At the ML-DFT-r2SCAN level, crystalline WTa/ZrO2 (remark: a learned potential made the glass; this method failed a lab check) shows an effective work function of the metal on the dielectric of 3.8 eV. At the ML-DFT-r2SCAN level, crystalline NbVC2/Al2O3 (remark: a learned potential made the glass; this method failed a lab check) shows an effective work function of the metal on the dielectric of 4.2 eV.